Machine-learning estimates, not calculations

Formula	Method	Remark	Work of separation [J/m^2]
P2/c GdTaO4(001) on P-1 HfZrO4(001) [baddeleyite (001)]	ML-estimated r²SCAN+rVV10	-	2.78
NbAs₂(101̄) (C2/m)/AuSn(101̄0) (P6₃/mmc) stack	ML-estimated r²SCAN+rVV10	-	1.3
Bi₂GeO₅(110) (Cmc2₁)/LiF(100) (Fm3̄m) stack	ML-estimated r²SCAN+rVV10	-	0.53
GdAlO₃(110) (Pnma)/C(111) (Fd3̄m) stack	ML-estimated r²SCAN+rVV10	-	1.25
CoO(100) (Fm3̄m)/Ag₃PO₄(100) (P4̄3n) stack	ML-estimated r²SCAN+rVV10	-	1.15
Fd-3m LaRu2(100) on Pnma Bi2S3(100)	ML-estimated r²SCAN+rVV10	this method failed a lab check: work of separation	1.9
P63/mmc NiSb(10-10) on I41/amd MoB(001)	ML-estimated r²SCAN+rVV10	-	1.62
LaZn(110) (Pm3̄m)/V(110) (Im3̄m) stack	ML-estimated r²SCAN+rVV10	-	2.97